{"compound": "WPt3", "space_group": "I4/mmm", "method": "ML-r²SCAN", "lowest principal unscreened plasma frequency [eV]": 3.78}